Machine-learning estimates, not calculations

P3$_1$21 BiPO$_4$(10$\bar{1}$0)/F$\bar{4}$3m ScPtSb(110) interface / surrogate r2SCAN+rVV10 / work of separation (WoS) 1.59 J/m^2
P6$_3$mc MoN(11$\bar{2}$0)/Pnma SrZnO$_2$(001) interface / surrogate r2SCAN+rVV10 (remark: this method failed a lab check: work of separation) / work of separation (WoS) 2.04 J/m^2
Cmcm ZrSi$_2$(010)/R$\bar{3}$m RbLuSe$_2$(0001) interface / surrogate r2SCAN+rVV10 (remark: this method failed a lab check: work of separation) / work of separation (WoS) 0.4 J/m^2
I4/mcm V$_5$Si$_3$(110)/P3$_2$21 SiO$_2$(10$\bar{1}$1) interface / surrogate r2SCAN+rVV10 (remark: this method failed a lab check: work of separation) / work of separation (WoS) 3.29 J/m^2
Fm$\bar{3}$m Pb(111)/P4/mmm FeNi(001) interface / surrogate r2SCAN+rVV10 / work of separation (WoS) 2.41 J/m^2
B-ended HfB$_2$(0001)–Ba(110) interface / surrogate r2SCAN+rVV10 (remark: this method has passed no lab check, and failed one on pairs that react) / interfacial cleavage energy 3.14 J/m^2
F$\bar{4}$3m BP(110)/I$\bar{4}$2d CuAlSe$_2$(110) interface / surrogate r2SCAN+rVV10 / work of separation (WoS) 1.19 J/m^2
C2/m Ga$_2$O$_3$(100)/P$\bar{4}$m2 AlInAs$_2$(001) [zincblende (100)] interface / surrogate r2SCAN+rVV10 / work of separation (WoS) 0.59 J/m^2
AlPO$_4$(10$\bar{1}$2)–Pt$_3$Sn(111) interface / surrogate r2SCAN+rVV10 (remark: this method failed a lab check: a work of adhesion's change between two substrates) / interfacial cleavage energy 0.68 J/m^2
R$\bar{3}$m CuAlO$_2$(01$\bar{1}$2)/P4/nmm PbBrF(001) interface / surrogate r2SCAN+rVV10 / work of separation (WoS) 0.38 J/m^2
Pnnm PtGe2(010) on P63/mmc Cd(10-11) / surrogate r2SCAN+rVV10 / work of separation (WoS) 1.57 J/m^2
P$\bar{3}$m1 Nd$_2$O$_3$(0001)/R$\bar{3}$m Al$_4$C$_3$(0001) interface / surrogate r2SCAN+rVV10 / work of separation (WoS) 0.96 J/m^2
R$\bar{3}$m Y$_2$C(0001)/P6$_4$22 TaSi$_2$(10$\bar{1}$0) interface / surrogate r2SCAN+rVV10 / work of separation (WoS) 3.05 J/m^2
CaMoO$_4$(112)–La(111) interface / surrogate r2SCAN+rVV10 (remark: this method failed a lab check: a work of adhesion's change between two substrates) / interfacial cleavage energy 1.68 J/m^2
P4/mmm TiAl(110)/Ama2 Sr$_2$SnS$_4$(010) interface / surrogate r2SCAN+rVV10 (remark: this method failed a lab check: work of separation) / work of separation (WoS) 1.62 J/m^2
P4/mmm Ba2Nb5O9(001) on P21/c MoO2(010) / surrogate r2SCAN+rVV10 / work of separation (WoS) 2.12 J/m^2
I4/mmm Bi$_2$O$_2$Se(101)/Pnma LaAsTe(001) interface / surrogate r2SCAN+rVV10 / work of separation (WoS) 0.84 J/m^2
Fd-3m LaRu2(111) on P63/mmc Mg(10-10) / surrogate r2SCAN+rVV10 / work of separation (WoS) 1.91 J/m^2
Sr(001) on ScB2(10−11) (aluminium diboride structure) / surrogate r2SCAN+rVV10 (remark: this method has passed no lab check, and failed one on pairs that react) / interfacial cleavage energy 1.62 J/m^2
F-43m NiMnSb(110) on R-3m Ti8C5(01-15) / surrogate r2SCAN+rVV10 / work of separation (WoS) 2.59 J/m^2
P6$_3$/mmc Cr$_2$AlC(0001)/R$\bar{3}$ SbI$_3$(0001) interface / surrogate r2SCAN+rVV10 (remark: this method failed a lab check: work of separation) / work of separation (WoS) 1.51 J/m^2
Im$\bar{3}$m V(110)/Fd$\bar{3}$m NdMg$_2$(100) interface / surrogate r2SCAN+rVV10 / work of separation (WoS) 2.78 J/m^2
Fm$\bar{3}$m Ca(110)/P3$_2$21 SiO$_2$(10$\bar{1}$0) interface / surrogate r2SCAN+rVV10 (remark: this method failed a lab check: work of separation) / work of separation (WoS) 3.32 J/m^2
P6422 TaSi2(0001) on P4/mmm SrNb4O6(001) / surrogate r2SCAN+rVV10 / work of separation (WoS) 1.79 J/m^2
P4$_2$/mnm IrO$_2$(100)/I4$_1$/amd HfSiO$_4$(101) interface / surrogate r2SCAN+rVV10 (remark: this method failed a lab check: work of separation) / work of separation (WoS) 1.9 J/m^2
C2/m TaSb$_2$(001)/Im$\bar{3}$m Na(111) interface / surrogate r2SCAN+rVV10 / work of separation (WoS) 1.54 J/m^2
Fm$\bar{3}$m NaCl(100)/Pnma SrHfO$_3$(010) interface / surrogate r2SCAN+rVV10 / work of separation (WoS) 1.17 J/m^2
Pmn2$_1$ Cu$_2$CdSiSe$_4$(010)/P$\bar{3}$m1 ZrSe$_2$(0001) interface / surrogate r2SCAN+rVV10 / work of separation (WoS) 0.26 J/m^2
Pm$\bar{3}$m ErMg(111)/Pm$\bar{3}$m ZrRu(110) interface / surrogate r2SCAN+rVV10 / work of separation (WoS) 3.03 J/m^2
Fm$\bar{3}$m YH$_2$(111)/C2/c LuNbO$_4$(110) interface / surrogate r2SCAN+rVV10 (remark: this method failed a lab check: work of separation) / work of separation (WoS) 0.99 J/m^2
Pm$\bar{3}$m NiAl(110)/Pn$\bar{3}$m SiC$_2$N$_4$(110) interface / surrogate r2SCAN+rVV10 (remark: this method failed a lab check: work of separation) / work of separation (WoS) 0.53 J/m^2
Im$\bar{3}$m Mo(111)/Pm$\bar{3}$m TmMg(110) interface / surrogate r2SCAN+rVV10 / work of separation (WoS) 3.28 J/m^2